formula  symmetry  theory  bulk modulus [GPa]
La$_{4}$TaWN$_{6}$  Pc  ML-DFT (r2SCAN)  165
Sr2LuGe3  Cm  ML-DFT (r2SCAN)  51.1
TmBi$_{2}$O$_{4}$Cl  P4/mmm  ML-r2SCAN+rVV10  88
Ru$_{8}$Co$_{2}$Zn  P$\bar{1}$  ML-DFT (r2SCAN)  262
ZrRuBeO  F$\bar{4}$3m  ML-DFT-PBEsol  203
Be$_{2}$GaMo$_{3}$  P6$_{2}$22  ML-DFT-PBEsol  205
Sr$_{5}$SnNb$_{36}$O$_{96}$  Pm  ML-DFT (r2SCAN)  96
Na$_{3}$LaO$_{3}$  P$\bar{3}$1m  ML-DFT (r2SCAN)  65
Zr$_{2}$GeSnSe$_{2}$  P$\bar{4}$m2  ML-DFT (r2SCAN)  107
Ba2Au3ZnCa4  R3  ML-DFT (r2SCAN)  30.3
Ni$_{2}$O(SO$_{4}$)  C2/m  ML-DFT (r2SCAN)  81
Ir$_{8}$Al  Pmmn  ML-DFT (r2SCAN)  339